Estimated by a model fitted to DFT

At the ML-HSE06 level, S migration by the interstitial mechanism in ZrO2 [P42/nmc] (tetragonal, charge -2) shows a migration barrier of 1.23 eV.
According to ML-estimated HSE06, the Mn-F pair (Mn_i–F_O) in rutile titania [#136] has a complex binding energy (neutral defects, energy released on pairing) of 0.11 eV.